ML estimates for known or invented materials (not calculations)

At the ML-r²SCAN level, Bi3BSe6 in Cmc21 shows a bulk modulus of 42 GPa. At the ML-r²SCAN level, Cu2Mg11O13 in P-1 shows a bulk modulus of 164 GPa.